Q: What does ML-r2SCAN+rVV10 with HSE06 band edges give for ML tungsten diselenide supported on purple plague (111) (remark: this method failed a lab check)?
A: The n-type SBH is 0.73 eV.

Task: estimate the ML-r²SCAN result for RbBa3Gd2NF10 [P1].
Answer: mh* 11.0 m₀

Task: estimate the ML-r²SCAN result for the (013) facet of Sc2NbTaOs4 [Pmm2].
Answer: vacuum work function 4.18 eV

Task: estimate the ML-r²SCAN result for LaCuCdSe3 [P21/m] (T/K = 300).
Answer: isotopically pure lattice thermal conductivity 1.16 W/m·K

Task: estimate the ML-r²SCAN result for MgZrRhPt [F-43m].
Answer: predicted bandgap energy 0.00 eV

Task: estimate the ML-HSE result for CaThO3 [P-1].
Answer: high-frequency relative permittivity 3.69

Q: What does ML-r²SCAN give for Ag as a dilute alloying solute in platinum?
A: The heat of solution with respect to the pure elemental solute is 0.06 eV.

Task: estimate the ML-r2SCAN with HSE06's shift result for TiBaOx glass (Ti:Ba = 86:14) (remark: a learned potential made the glass; this method failed a lab check).
Answer: predicted optical band gap (Tauc) 4.13 eV